Surrogate-model predictions

Task: estimate the ML-r²SCAN+rVV10 result for a film of cubic MnO(100) on rhombohedral KLaTe₂(01-12).
Answer: ideal work of separation 0.44 J m⁻²